Machine-learning estimates for materials that may not exist

Ca2InGa in Fm-3m, neutral Ca vacancy, Ca-rich / ML-r2SCAN / formation energy 1.77 eV
Li<sub>3</sub>Sr<sub>3</sub>Zn in #44, neutral Sr vacancy, strontium-rich environment / ML-r2SCAN / formation energy 1.11 eV
KTaTeO<sub>6</sub> in #74, neutral O vacancy, oxygen-rich environment / ML-HSE06 / formation energy 2.42 eV
CoCr<sub>3</sub>Te<sub>6</sub> in #163, neutral Cr vacancy, chromium-rich environment / ML-r2SCAN / formation energy 1.81 eV
Li<sub>4</sub>B<sub>5</sub>O<sub>10</sub> in #2, neutral O vacancy, oxygen-rich environment / ML-r²SCAN+U / formation energy 0.81 eV
BaPr2CoS5 in I4/mcm, neutral S vacancy, S-rich / ML-r²SCAN+rVV10 / formation energy 3.24 eV
Be4Ni5Te3O18 in C2/c, neutral O vacancy, O-rich / ML-r²SCAN+U / formation energy 2.84 eV
NiTeSe<sub>2</sub> in #166, neutral Se vacancy, selenium-rich environment / ML-r2SCAN / formation energy 1.01 eV
SrTiNb<sub>2</sub>O<sub>8</sub> in #164, neutral Sr vacancy, strontium-rich environment / ML-r2SCAN / formation energy 10.89 eV
Ba<sub>2</sub>NiSbO<sub>6</sub> in #225, neutral Ba vacancy, barium-rich environment / ML-r²SCAN+U / formation energy 9.76 eV
Sr3Hf2O7 in Cmc21, neutral O vacancy, O-rich / ML-r2SCAN / formation energy 6.85 eV
NiTcF<sub>6</sub> in #148, neutral F vacancy, fluorine-rich environment / ML-r²SCAN+U / formation energy 4.84 eV
RbCd<sub>3</sub>Zr<sub>4</sub>O<sub>12</sub> in #229, neutral O vacancy, oxygen-rich environment / ML-r2SCAN / formation energy -0.22 eV
MgFe2O4 in Fd-3m, neutral O vacancy, O-rich / ML-r²SCAN+U / formation energy 4.76 eV
CdSbP in Pna21, neutral P vacancy, P-rich / ML-r2SCAN / formation energy 1.93 eV
Ca<sub>2</sub>InCu<sub>7</sub>O<sub>9</sub> in #162, neutral O vacancy, oxygen-rich environment / ML-r2SCAN / formation energy 2.88 eV